Neural-network predictions:

P63/mmc Ti2AlN(0001) on Imma Zn2SnO4(010) [spinel (110)] / ML-r²SCAN+rVV10 / interface dipole: 0.52 eV
Ba6Hf4Al3Ni15O38 in P-1 / ML-r²SCAN+U / volume: 11.9 Å³ per atom
X1-La2SiO5 (010) on top of monoclinic CoGe (100) / ML-r²SCAN+rVV10 / shortest distance across: 1.91 Å
Al4BiSb3 in Pmna / ML-r²SCAN+rVV10 shifted to the HSE06 gap / direct absorption at 589 nm: 4.1 per μm